{"compound": "PdSi/CdZnTe2(110) interface", "method": "ML-r²SCAN with HSE06 band edges", "remark": "this method failed a lab check", "electron barrier [eV]": 0.65}
{"compound": "C2HAg2ClN2S2", "space_group": "#14", "method": "ML-r²SCAN+rVV10", "mean lattice thermal conductivity with one isotope of each element at 300 K by the Boltzmann equation in r2SCAN [W/(m K)]": 0.62}